Estimates, from a fitted model

For each compound: ML-estimated E_g [eV]; ML-estimated enthalpy of formation ΔH_f [eV/atom]; ML-estimated Debye temperature [K]
CsMg0.05W1.95O6 | 2.88, -2.28, 300
La(BS2)3 | 3.03, -1.04, 330
Tm2Ti2W0.2S1.8O5 | 1.43, -3.16, 400
TmPb2WO6 | 2.72, -2.27, 280
Gd0.2Nd0.8VO4 (I41/amd, no. 141) | 3.61, -3.16, 390
Rb0.5Cs0.5InO2 | 3.42, -1.80, 290
C0.6Al0.4 (P63/mmc, no. 194) | 2.12, -0.01, 780
PRb3 (Fm-3m, no. 225) | 0.92, -0.33, 140
Ca0.15Ba1.85TiO4 (I4/mmm, no. 139) | 4.17, -3.34, 360
Ag2Sn2SeS3 | 1.28, -0.37, 180
PtH14Cl4C12S4O2 | 2.45, -0.18, 210
NdB(SbO4)2 | 3.49, -2.36, 410
LiCe4InS8 | 2.06, -2.09, 280
Hg3I0.9Cl1.1O2 | 2.31, -0.60, 120
Ga1.9Fe0.1S3 | 2.61, -0.96, 310
CeVC2O6F (C2/c, no. 15) | 2.67, -2.47, 440
Li2In2Si0.95Ge0.05S6 | 3.61, -1.03, 280
AgCu2SiSe4 | 1.50, -0.34, 220
Im-3m KBa4Sb3O12 | 3.59, -2.47, 420
K3Lu4.92B1.08BrO10 | 5.11, -3.25, 330
Ag2Nb3.95Ta0.05O11 | 3.12, -2.38, 350
K4CdBi2Cl12 | 3.20, -1.60, 170
KSc(SO3)2 | 5.55, -2.22, 350
NiFe1.71Ga0.29O4 (Fd-3m, no. 227) | 2.06, -1.67, 550